Machine-learning estimates, not calculations

Calculations on the Se-Bi pair (Se(C)–Bi(Si)) in 4H-SiC (P6_3mc, No. 186) with surrogate HSE06 yield a complex binding energy (positive = bound) for Bi(Si) (q = +1) + Se(C) (q = +2) ⇌ (Bi(Si)–Se(C)) (q = +3) of -1.18 eV.
Calculations on the W-W pair (W(Hf)–W(Hf)) in baddeleyite-type HfO2 with ML-predicted HSE06 (remark: shallow levels aren't counted) yield a charge-state transition level (+2/+3) referenced to the VBM of 2.56 eV.